Surrogate-model predictions

crystal  theory  remark  work of separation (WoS) [J/m2]
Mo$_{5}$Si$_{3}$(100) [I4/mcm]/LiTa$_{3}$O$_{8}$(010) [C2/c] junction  ML-predicted r²SCAN+rVV10  this method failed a lab check: work of separation  1.71
Pa-3 CuS2(100) on F-43m GaAs(110)  ML-predicted r²SCAN+rVV10  this method failed a lab check: work of separation  0.63
Pnma Ni2Ge(001) on Pnma SrCaSn(100)  ML-predicted r²SCAN+rVV10  this method failed a lab check: work of separation  1.89
R-3m CuGaO2(01-12) on P4/nmm ThOTe(001)  ML-predicted r²SCAN+rVV10  -  0.41
Fm-3m Cu(110) on Pnma GdAlO3(001)  ML-predicted r²SCAN+rVV10  this method failed a lab check: work of separation  1.35
LaNi$_{2}$(110) [Fd$\bar{3}$m]/Al(100) [Fm$\bar{3}$m] junction  ML-predicted r²SCAN+rVV10  -  2.94
NaMgAs(001) [P4/nmm]/SiS$_{2}$(010) [Ibam] junction  ML-predicted r²SCAN+rVV10  -  0.22
GaAs(110) [F$\bar{4}$3m]/AlGaAs$_{2}$(112) [P$\bar{4}$m2] [zincblende (110)] junction  ML-predicted r²SCAN+rVV10  -  1.79
W(111) [Pm$\bar{3}$n]/Th(100) [Fm$\bar{3}$m] junction  ML-predicted r²SCAN+rVV10  -  4.17
ThSe(100) [Fm$\bar{3}$m]/BaF$_{2}$(110) [Fm$\bar{3}$m] junction  ML-predicted r²SCAN+rVV10  this method failed a lab check: work of separation  0.8
TbHg(110) [Pm$\bar{3}$m]/CaCl$_{2}$(010) [Pnnm] junction  ML-predicted r²SCAN+rVV10  this method failed a lab check: work of separation  0.54
YB$_{12}$(110) [Fm$\bar{3}$m]/Mg$_{2}$Ge(110) [Fm$\bar{3}$m] junction  ML-predicted r²SCAN+rVV10  this method failed a lab check: work of separation  2.08